# A fitted model's guesses for materials that may not exist

When monoclinic Fe1 K1 S1 Se1 [Cc, #9] is calculated with ML-r2SCAN, the max. phononic bandgap width is 40 cm⁻¹.
When AgCd2GaS4 [I-42m] is calculated with ML-r²SCAN+rVV10, the max. phononic bandgap width is 53 cm⁻¹.
When trigonal I1 K1 Ni1 O6 [P312, #149] is calculated with ML-r2SCAN, the max. phononic bandgap width is 103 cm⁻¹.
When orthorhombic B4 Zr1 [Pnnm, #58] is calculated with ML-r2SCAN, the max. phononic bandgap width is 94 cm⁻¹.
When monoclinic F1 O3 S1 Tm1 [P2₁/c, #14] is calculated with ML-r2SCAN, the max. phononic bandgap width is 225 cm⁻¹.
We ran ML-r²SCAN+rVV10 on Cs2SiAs2 [Ibam] and found that its max. phononic bandgap width is 89 cm⁻¹.
We ran ML-r2SCAN on monoclinic F7 La1 Sn1 [P2₁/c, #14] and found that its max. phononic bandgap width is 72 cm⁻¹.
When monoclinic P1 Pt1 Sb1 [P2₁/c, #14] is calculated with ML-r2SCAN, the max. phononic bandgap width is 62 cm⁻¹.
When hexagonal Hg1 In1 La3 S7 [P6₃, #173] is calculated with ML-r2SCAN, the max. phononic bandgap width is 32 cm⁻¹.
When monoclinic Sc1 Sn2 Zr1 [P2/c, #13] is calculated with ML-r2SCAN, the max. phononic bandgap width is 4 cm⁻¹.
When triclinic Ba1 F6 In1 Mo1 [P-1, #2] is calculated with ML-r²SCAN+U, the max. phononic bandgap width is 35 cm⁻¹.
When NiSiSb [Pbca] is calculated with ML-r2SCAN, the max. phononic bandgap width is 20 cm⁻¹.
We ran ML-r2SCAN on KHoSi2Sn2S4 [P63/mmc] and found that its max. phononic bandgap width is 83 cm⁻¹.
When orthorhombic Ca1 Li1 Sb1 [Amm2, #38] is calculated with ML-r2SCAN, the max. phononic bandgap width is 41 cm⁻¹.
We ran ML-r2SCAN on hexagonal Mo1 Ru3 [P6₃/mmc, #194] and found that its max. phononic bandgap width is 0 cm⁻¹.
We ran ML-r2SCAN on tetragonal Li2 S8 Sb1 Y3 [P4₂/m, #84] and found that its max. phononic bandgap width is 8 cm⁻¹.
We ran ML-r²SCAN+U on Sr3Er6Co2NiO15 [P4212] and found that its max. phononic bandgap width is 18 cm⁻¹.
When tetragonal Be1 Cd4 O5 [I4₁/amd, #141] is calculated with ML-r2SCAN, the max. phononic bandgap width is 127 cm⁻¹.
When monoclinic B4 Be1 Ho2 O10 [P2₁/c, #14] is calculated with ML-r2SCAN, the max. phononic bandgap width is 2 cm⁻¹.
When Y4Si3O12 [I-43d] is calculated with ML-r2SCAN, the max. phononic bandgap width is 214 cm⁻¹.
We ran ML-r²SCAN+rVV10 on cubic Br6 Cs2 Pt1 [Fm-3m, #225] and found that its max. phononic bandgap width is 53 cm⁻¹.
When Mg2CdAs2 [Ibam] is calculated with ML-r2SCAN, the max. phononic bandgap width is 2 cm⁻¹.
When NiBiTe [Pca21] is calculated with ML-r2SCAN, the max. phononic bandgap width is 5 cm⁻¹.
When GaFeCo2Sn2 [P4/nmm] is calculated with ML-r2SCAN, the max. phononic bandgap width is 3 cm⁻¹.